# Properties predicted by machine learning for known or invented materials (not calculations)

We ran an ML model of a dielectric-dependent hybrid with spin–orbit coupling on the BaHf0.25Ti0.75O3/LaAl0.25In0.75O3 heterojunction grown on LSAT(001) (remark: this method failed a lab check) and found that its band offset CBM(LaAl0.25In0.75O3) − CBM(BaHf0.25Ti0.75O3) is 2.16 eV.
We ran an ML model of a dielectric-dependent hybrid with spin–orbit coupling on BaZr0.75Ti0.25O3/Ba0.5Pb0.5ZrO3 on BaZr0.75Sn0.25O3(001) (remark: this method failed a lab check) and found that its band offset CBM(Ba0.5Pb0.5ZrO3) − CBM(BaZr0.75Ti0.25O3) is 0.80 eV.